Estimates for ideal, clean interfaces

At the surrogate r2SCAN+rVV10 level, the cubic ScSe(100)/cubic TiRu(100) interface shows an interface separation energy of 2.62 J m-2. At the surrogate r2SCAN+rVV10 level, the cubic LuRh$_{2}$(111)/tetragonal MoSi$_{2}$(110) interface shows an interface separation energy of 4.39 J m-2. At the surrogate r2SCAN+rVV10 level, the orthorhombic Cu$_{3}$Sn(100)/B2 TbMg(110) interface shows an interface separation energy of 2.22 J m-2. At the surrogate r2SCAN+rVV10 level, the cubic LaNi$_{2}$(110)/hexagonal WN(10$\bar{1}$0) interface shows an interface separation energy of 2.91 J m-2. At the surrogate r2SCAN+rVV10 level, the cubic RuAl(100)/hexagonal LiO(10$\bar{1}$2) interface (remark: this method failed a lab check: work of separation) shows an interface separation energy of 6.34 J m-2. At the surrogate r2SCAN+rVV10 level, the rhombohedral Ga$_{2}$O$_{3}$(0001)/trigonal Mg$_{4}$Ta$_{2}$O$_{9}$(0001) interface shows an interface separation energy of 2.26 J m-2. According to surrogate r2SCAN+rVV10, the hexagonal VP(10$\bar{1}$0)/spinel ZnRh$_{2}$O$_{4}$(100) interface (remark: this method failed a lab check: work of separation) has an interface separation energy of 2.66 J m-2. At the surrogate r2SCAN+rVV10 level, the γ′-Cu$_{3}$Al(021)/hexagonal C(0001) interface shows an interface separation energy of 0.37 J m-2. According to surrogate r2SCAN+rVV10, the β-Mo$_{2}$N(101)/δ-NbN(100) interface has an interface separation energy of 3.67 J m-2. According to surrogate r2SCAN+rVV10, F-43m ScNiSb(110) on F-43m LiAlSi(110) has an interface separation energy of 2.3 J m-2. According to surrogate r2SCAN+rVV10, the tetragonal Sn(110)/cubic Dy$_{2}$O$_{3}$(110) interface (remark: this method failed a lab check: work of separation) has an interface separation energy of 0.88 J m-2. According to surrogate r2SCAN+rVV10, the hexagonal Zr(0001)/orthorhombic LaFeO$_{3}$(110) interface (remark: this method failed a lab check: work of separation) has an interface separation energy of 3.16 J m-2. At the surrogate r2SCAN+rVV10 level, the β-Ta$_{2}$N(11$\bar{2}$$\bar{1}$)/hexagonal Pd$_{2}$Si(11$\bar{2}$1) interface shows an interface separation energy of 3.63 J m-2. At the surrogate r2SCAN+rVV10 level, C2/m TaAs2(20-1) on P4/mmm PdHg(110) shows an interface separation energy of 1.77 J m-2. At the surrogate r2SCAN+rVV10 level, the zircon-type TbAsO$_{4}$(100)/rhombohedral KNdS$_{2}$(0001) interface shows an interface separation energy of 0.37 J m-2. At the surrogate r2SCAN+rVV10 level, I4/mcm CoSn2(101) on Pm-3m ZrRu(111) shows an interface separation energy of 3.47 J m-2.